Estimated by a model fitted to DFT

* Si2N2O(110) on top of cubic C(110): ML-r2SCAN+rVV10 ideal work of separation 2.1 J/m^2
* Nb(110)/Li-ended LiAlO2(101): ML-r2SCAN+rVV10 (remark: this method failed a lab check: a work of adhesion's change between two substrates) ideal work of separation 1 J/m^2
* ZrGe2(021) on top of BaF2(111): ML-r2SCAN+rVV10 (remark: this method failed a lab check: work of separation) ideal work of separation 0.5 J/m^2
* Os(0001)/W5Si3(101): ML-r2SCAN+rVV10 (remark: this method has passed no lab check, and failed one on pairs that react) ideal work of separation 5.4 J/m^2
* VRh3(100) on top of PdCu3(110): ML-r2SCAN+rVV10 ideal work of separation 4.3 J/m^2
* Ho(0001) on top of Li2CeP2(0001): ML-r2SCAN+rVV10 (remark: this method failed a lab check: work of separation) ideal work of separation 1.7 J/m^2
* Au(100) on top of NiAl(110): ML-r2SCAN+rVV10 ideal work of separation 2.9 J/m^2
* CuSe2(101) on top of cubic GaN(100): ML-r2SCAN+rVV10 (remark: this method failed a lab check: work of separation) ideal work of separation 2.3 J/m^2
* R-3m CaUO4(01-12) on P-3m1 Tm2O2S(0001): ML-r2SCAN+rVV10 ideal work of separation 1.7 J/m^2
* Pt(110) on top of CuInS2(101): ML-r2SCAN+rVV10 (remark: this method failed a lab check: work of separation) ideal work of separation 2.2 J/m^2
* Dy2O3(110) on top of Sr2B2O5(001): ML-r2SCAN+rVV10 ideal work of separation 2 J/m^2
* C2/m NbAs2(20-1) on Pnnm RuSb2(101): ML-r2SCAN+rVV10 (remark: this method failed a lab check: work of separation) ideal work of separation 1.8 J/m^2